Task: estimate the ML-r2SCAN+U and HSE06 result for TlFe₂F₁₀ [Pc, No. 7].
Answer: electronic part of the polarisability (α_el) 16.0 Å³ per formula unit

Task: estimate the ML-HSE06 result for CsLaZnSe₃ [Cmcm, No. 63].
Answer: electronic part of the polarisability (α_el) 25.7 Å³ per formula unit